Estimates, from a fitted model

Columns: ML-estimated optical dielectric constant; ML-estimated volume per atom [Å³]; ML-estimated formation enthalpy [eV/atom]
ScB3O6 3.17 9.21 -3.0
KC3 2.81 18.74 0.11
Mg3BAsS7 4.73 20.6 -1.0
RbCr5Se8 10.0 21.3 -0.8
ZnPr2O4 4.48 14.34 -3.1
P0.291Zr0.679Se2 8.4 25.3 -1.1
Pb1.83Mg0.54Nb1.46O6.39 5.6 13.57 -2.3
BaIn2Cr2O7 4.53 12.43 -2.3
Li0.9Na0.1Br 3.04 21.7 -1.8
BeCl 3.43 18.08 -1.2
CsC2BrCl8 2.87 28.4 -0.65
La2Ca3B4O12 [No. 33] 3.21 11.99 -3.3
Rb2Se2O7 [No. 15] 2.46 17.95 -1.3
SmRb2F5 2.03 19.94 -3.7
Ge0.9696Cu0.0404Se 13.8 23.6 -0.27
LaCr0.05Mn0.95O3 5.8 12.08 -3.0
LuHoO3 3.84 13.66 -3.9
Al0.63In0.37N 4.81 12.04 -1.0
W0.9Cr0.1O2 7.0 10.99 -2.1
In12Zn2Sr2O22 3.99 12.91 -2.1
LiGeSbS5 6.1 23.3 -0.59
As0.26P0.74 11.5 20.1 -0.04
Fe2SrB2O7 3.75 11.21 -2.4
Na2Si2Cd3S8 4.61 23.2 -1.0
PtP2S6 7.5 21.6 -0.31
FeAs2S4 8.6 20.5 -0.31
Hf3Sc4S10Se2 7.2 22.5 -1.9
CoAs4P3 21.2 17.76 -0.19
AgNiCdSe3 [No. 63] 12.5 20.9 -0.35
GaKS2 4.07 24.9 -1.3
Ge3Y4S12 5.7 23.0 -1.5
CsK3Eu4S8 4.99 27.7 -1.9